Calculated results with some random noise added

With approximate r2SCAN, we obtain for migration of the Zn(Ga)–V(Ga) pair in As1 Ga1 [F-43m] (zinc-blende, 4- charge state) (remark: The guest and the vacancy have formal charges of one sign, so they may repel, and be kept together only by the definition) a 3D migration energy barrier Em of 1.72 eV.
With approximate HSE06, we obtain for N on C's site next to a vacancy of C in 3C-SiC [F-43m] a binding energy (> 0 is attractive) for (N(C)–V(C))′ formed from N(C)^• + V(C)^× + 2 e⁻ of 0.4 eV.
Calculations on Fe migration by the interstitial mechanism in HfO2 [Pca21] (polar orthorhombic, charge +3, unpaired electrons: 1) with approximate HSE06 (remark: If the spin changes on the way, to 5 unpaired electrons, the barrier in r2SCAN could be as low as 2.20 eV; If the spin changes on the way, to 5 unpaired electrons, the barrier in HSE06 could be as low as 2.04 eV; If the spin changes on the way, to 3 unpaired electrons, the barrier in r2SCAN in the smaller cell could be as low as 2.30 eV) yield a [0 0 1] migration barrier of 3.33 eV.
Calculations on a substitutional Sb impurity adjacent to a N interstitial in diamond cubic Si with approximate HSE06 yield a binding energy (> 0 is attractive) for Fermi energy at the valence band edge of 0.09 eV.
With approximate r2SCAN, we obtain for W hopping between interstitial positions in O2 Zr1 [P2_1/c] (monoclinic, 6+ charge state) (remark: r2SCAN's barrier changed by -0.81 eV from the smaller supercell to the larger, so it may not be converged in the cell's size; The r2SCAN search in 96 sites also met a path whose top is at only about 2.0 eV) a [1 0 1] migration barrier of 2.2 eV.